Learned estimates of DFT results for materials that may not exist.

[ML-DFT-r2SCAN] Sr2MgIr2Ga (010) [Ibam, no. 72]: γ_surf = 0.5 J/m^2